Machine-learning estimates, not calculations

Crystal; Symmetry; System; Method; Migration barrier [eV]
SiGe; F-43m; Bi_{i} migration, ordered zinc-blende, charge state +3; surrogate r²SCAN; 1.66
SrTiO3 (STO); I4/mcm; vacancy-mediated I diffusion on the O sublattice, tetragonal, charge state +1; ML-predicted HSE; 2.33
Al2O3; C2/m; Te migration by the vacancy mechanism, θ-phase, on O's site, paired with a vacancy of O, charge 0; ML-estimated r²SCAN; 4.35
InGaAs2; P-4m2; Nb_{i} migration, ordered zinc-blende, charge state +3; ML-r²SCAN; 1.22
Y3Al5O12; Ia-3d; Ga migration by the interstitial mechanism, garnet, charge +3; ML-predicted r²SCAN; 0.77
SiC (silicon carbide); P6_3mc; vacancy-mediated Mo diffusion on the Si sublattice, 4H, charge state +1; ML-predicted r²SCAN; 5.55
InP (indium(III) phosphide); F-43m; Au_{i} migration, zinc-blende, charge state +1; surrogate r²SCAN; 0.7
HfO2; Pca21; Ag migration by the interstitial mechanism, polar orthorhombic, charge +2; ML-estimated HSE; 1.83
BN (boron nitride); F-43m; Ca_{i} migration, zinc-blende, charge state +2; estimated HSE; 2.1
BAs (boron arsenide); F-43m; vacancy-mediated Cd diffusion on the B sublattice, zinc-blende, charge state +2; ML-predicted HSE; 3.46
ZrO2 (zirconium dioxide); P2_1/c; interstitial vanadium diffusion, monoclinic, charge state +3; estimated HSE; 2.34
ZrSiO4; I41/amd; As migration by the interstitial mechanism, zircon-type, charge +3; ML-HSE; 1.32